Output of a DFT surrogate for known or invented materials (not first-principles results).

La2SeS2 (Pnma), for T = 300 K / ML-DFT-r2SCAN / isotopically pure lattice thermal conductivity: 2.27 W/(m K)
ZnCdS2 (Cm), at 300 K / ML-DFT-r2SCAN / isotopically pure lattice thermal conductivity: 9.9 W/(m K)
W2Sc2O9 (P-1), for T = 300 K / ML-DFT-r2SCAN / isotopically pure lattice thermal conductivity: 4.4 W/(m K)
Pr4Si3S12 (R3c) / ML-r2SCAN+rVV10 / isotopically pure average lattice thermal conductivity at 300 K (r2SCAN, BTE): 0.68 W/(m K)
ZrTeO4 (Imm2) / ML-r2SCAN+rVV10 / isotopically pure average lattice thermal conductivity at 300 K (r2SCAN, BTE): 3.09 W/(m K)
GaNa5C3O11 (Cm), for T = 300 K / ML-DFT-r2SCAN / isotopically pure lattice thermal conductivity: 1.11 W/(m K)
Mg2GeSiAs4 (I-4) / ML-DFT-r2SCAN / isotopically pure average lattice thermal conductivity at 300 K (r2SCAN, BTE): 17.4 W/(m K)
Ca4P6N12Te (I-43m), for T = 300 K / ML-DFT-r2SCAN / isotopically pure lattice thermal conductivity: 3.7 W/(m K)
AgZnSbTe4 (I-4), temperature: 300 / ML-DFT-r2SCAN / isotopically pure average lattice thermal conductivity at 300 K (r2SCAN, BTE): 1.74 W/(m K)
NpK2RbO5 (P-1), for T = 300 K / ML-DFT-r2SCAN / isotopically pure lattice thermal conductivity: 1.19 W/(m K)
Sn2Cd2Zn2Te7S (I-4), for T = 300 K / ML-r2SCAN+rVV10 / isotopically pure lattice thermal conductivity: 2.59 W/(m K)
SnCdAg2Te3S (I-42d), for T = 300 K / ML-r2SCAN+rVV10 / isotopically pure lattice thermal conductivity: 0.60 W/(m K)